Properties predicted by machine learning:

1. Mo2CoW2 [P4/mbm], neutral vacant molybdenum site, Mo-rich regime: ML-r2SCAN defect formation energy 3.1 eV